Estimates for ideal, clean interfaces

Calculations on P63/mmc Nb2AlC(10-10) on I4/mcm W2B(101) with estimated r²SCAN+rVV10 yield an ideal work of separation of 3.34 J/m^2.

Calculations on a cubic scandium trialuminide (111)/rock-salt terbium arsenide (100) stack with estimated r²SCAN+rVV10 yield an ideal work of separation of 1.44 J/m^2.

With estimated r²SCAN+rVV10, we obtain for Fm-3m InTe(110) on P4/mmm CoPt(101) an ideal work of separation of 1.81 J/m^2.

With estimated r²SCAN+rVV10, we obtain for Pt3Sn(111) on Re-ended ReB2(0001) (rhenium diboride structure) (remark: this method has passed no lab check, and failed one on pairs that react) an ideal work of separation of 4.41 J/m^2.

Calculations on Cu(001) on Ti-ended Ti2GaC(0001) (211 MAX structure) with estimated r²SCAN+rVV10 (remark: this method has passed no lab check, and failed one on pairs that react) yield an ideal work of separation of 4.38 J/m^2.

Calculations on a hexagonal niobium gallium carbide (0001)/hexagonal palladium silicide (10-10) stack with estimated r²SCAN+rVV10 yield an ideal work of separation of 4.39 J/m^2.

Calculations on a hexagonal Nb4AlC3(0001)/perovskite yttrium chromite (110) stack with estimated r²SCAN+rVV10 (remark: this method failed a lab check: work of separation) yield an ideal work of separation of 2.7 J/m^2.

With estimated r²SCAN+rVV10, we obtain for a delafossite PtCoO2(11-20)/tetragonal Ba2HfS4(001) stack (remark: this method failed a lab check: work of separation) an ideal work of separation of 1.32 J/m^2.